Estimates, from a fitted model

# ML-estimated atomic volume [Å^3]
K4Fe2O5: 17.26
Gd2Pd2In [P4/mbm, no. 127]: 22.3
Sr3FeIrO6: 13.48
FeGa7O12 [P-1, no. 2]: 10.42
Er2CdSn2: 25.2
Cs2Tb4MoSeO12: 16.52
Tl3Ag3Ru2O6F6: 14.37
K2FeI4: 40.0
Rb3Ta2Br9: 32.2
Sr2BiGaO6: 12.91
Na2O6Ru3: 11.17
LaSnSbO6: 14.09
Li5Zr2MnF15 [Cmcm]: 11.06
Cu4Si3Ag3Se10: 22.1
CsEu3Pd6S10: 21.6
CeTl2Pd: 23.8